Surrogate-model predictions

1. Fd-3m MgCu2(111) on F-43m ZnTe(111)A: ML-estimated r2SCAN+rVV10 (remark: this method failed a lab check: work of separation) work of separation per unit area 1.25 J/m^2